According to ML-r2SCAN+rVV10, Ba2ZnGeN (space group P21/m) has an interband ε2 at 0.5 eV of 7.2.

According to ML-r2SCAN, the Ca-Ag-Zn compound CaAg7Zn5 (space group No. 44) has an interband ε2 at 0.5 eV of 115.

At the ML-r2SCAN level, the Ti-Pd-Pt compound Ti2Pd3Pt2 (space group No. 5) shows an interband ε2 at 0.5 eV of 53.

According to ML-r2SCAN, the V-Cr-Fe-Ni compound V12Cr10FeNi (space group No. 147) has an interband ε2 at 0.5 eV of 78.

According to ML-r2SCAN, CaFIn5 (space group No. 123) has an interband ε2 at 0.5 eV of 80.

At the ML-r2SCAN level, YGd2S2 (yttrium gadolinium sulfide) (space group No. 166) shows an interband ε2 at 0.5 eV of 49.

According to ML-r2SCAN, Sr6Y2Ga6Bi4Rh17 (space group No. 99) has an interband ε2 at 0.5 eV of 50.

At the ML-r2SCAN level, Ti4CSc2 (space group P-1) shows an interband ε2 at 0.5 eV of 61.

At the ML-r2SCAN level, Ca2AlSiGe5Au10 (space group No. 6) shows an interband ε2 at 0.5 eV of 83.

According to ML-r2SCAN, Ce5Mn15Ge4B6 (space group No. 123) has an interband ε2 at 0.5 eV of 58.

At the ML-r2SCAN level, the Tb-Cu-Ag-Pb compound Tb2Cu3AgPb4 (space group No. 115) shows an interband ε2 at 0.5 eV of 53.

At the ML-r2SCAN level, Y5Au2Si2 (yttrium gold silicide) (space group No. 64) shows an interband ε2 at 0.5 eV of 59.

According to ML-r2SCAN, the V-W-Pt compound V2W3Pt (space group No. 65) has an interband ε2 at 0.5 eV of 99.

At the ML-r2SCAN level, CaYCu3 (space group Cmcm) shows an interband ε2 at 0.5 eV of 81.

According to ML-r2SCAN, LaSc2Ir2 (space group I4/mmm) has an interband ε2 at 0.5 eV of 44.7.

At the ML-r2SCAN level, CoPtSiAl (space group F-43m) shows an interband ε2 at 0.5 eV of 17.9.

At the ML-r2SCAN+rVV10 level, InBi2Te (space group P4/mmm) shows an interband ε2 at 0.5 eV of 58.

At the ML-r2SCAN level, Ta6Ti3B4Mo2 (space group No. 156) shows an interband ε2 at 0.5 eV of 70.

According to ML-r2SCAN, the Tc-Au-Tl compound TcAu2Tl5 (space group No. 143) has an interband ε2 at 0.5 eV of 88.

At the ML-r2SCAN+rVV10 level, HfSc4As5 (hafnium scandium arsenide) (space group No. 65) shows an interband ε2 at 0.5 eV of 6.0.

According to ML-r2SCAN, VGaSb (vanadium gallium antimonide) (space group No. 70) has an interband ε2 at 0.5 eV of 37.4.

According to ML-r2SCAN, NiGe2B2Ir3Pt5 (space group P-4m2) has an interband ε2 at 0.5 eV of 66.

According to ML-r2SCAN, the Cu-Ga compound Cu5Ga6 (space group No. 71) has an interband ε2 at 0.5 eV of 113.

According to ML-r2SCAN, CaB2N (space group No. 135) has an interband ε2 at 0.5 eV of 24.5.

At the ML-r2SCAN level, the Rh-Pd-Zn-Al compound RhPdZnAl (space group No. 99) shows an interband ε2 at 0.5 eV of 34.7.

According to ML-r2SCAN, Y2ScZn3 (space group P4/mmm) has an interband ε2 at 0.5 eV of 19.3.

At the ML-r2SCAN level, the Mg-Zn-Cr-Mo compound Mg6Zn5Cr7Mo2 (space group No. 72) shows an interband ε2 at 0.5 eV of 50.

At the ML-r2SCAN level, Ca2Ta5C6 (calcium tantalum carbide) (space group No. 166) shows an interband ε2 at 0.5 eV of 47.

According to ML-r2SCAN, the Ag-Ga-Au compound Ag2GaAu2 (space group No. 164) has an interband ε2 at 0.5 eV of 64.

According to ML-r2SCAN, the Pd-Ga-Cu compound Pd2Ga4Cu3 (space group No. 156) has an interband ε2 at 0.5 eV of 75.

According to ML-r2SCAN, the Sr-Pd-Mn compound Sr2Pd2Mn3 (space group No. 12) has an interband ε2 at 0.5 eV of 49.

At the ML-r2SCAN level, the Zr-Zn-Sr compound ZrZn4Sr (space group No. 187) shows an interband ε2 at 0.5 eV of 49.